Machine-learning estimates, not calculations

formula  theory  remark  work of separation W_sep [J/m^2]
P-3m1 Sc2C(10-10) on Pnma LaInO3(100)  surrogate r2SCAN+rVV10  this method failed a lab check: work of separation  2.57